These calculated values have been blurred a little, so none is exact

formula; symmetry; case; theory; remark; result
wurtzite GaN; P63mc; complex of the Ca-on-Ga substitution and a single As atom replacing N at nearest-neighbour separation; approximate HSE06; As_N–Ca_Ga can rearrange into a lower defect; +3/+2 thermodynamic level (from VBM) 0.64 eV
zinc-blende InP; -; N substituting for P immediately neighbouring O on the P sublattice; approximate HSE06; -; energy of the 0/-1 transition above the valence band top 1.02 eV
wurtzite AlN; -; single C atom replacing N with Be substituting for Al as its nearest neighbour; approximate HSE06; -; association energy for Be_Al(-1) + C_N(0) → Be_Al–C_N(-1) 0.26 eV
β-Ga2O3; C2/m; F_O-N_O complex; approximate HSE06; F_O–N_O(+4) may not be converged; association energy for F_O(+1) + N_O(+3) → F_O–N_O(+4) -1.09 eV
rutile (TiO2); -; substitutional Mg on the Ti site and F substituting for O on neighbouring sites; approximate HSE06; sensitive to the host's soft mode; energy gain upon F_O(+1) + Mg_Ti(-2) → F_O–Mg_Ti(-1) -0.05 eV
fluorite-type CoSi2; -; Co-site W with an adjacent Co vacancy; approximate r2SCAN; -; energy barrier for diffusion (excluding formation) (in all three dimensions) 2.98 eV
diamond cubic Si; Fd-3m; nearest-neighbour pair of an extra H atom between lattice sites and C at a site normally held by Si; approximate HSE06; -; binding energy of the pair in charge state +1 0.49 eV
4H-SiC; P63mc; Ga on the Si sublattice adjacent to the Ga-on-Si substitution; approximate HSE06; -; defect-pair binding energy for Ga_Si(-1) + Ga_Si(0) → Ga_Si–Ga_Si(-1) 0.63 eV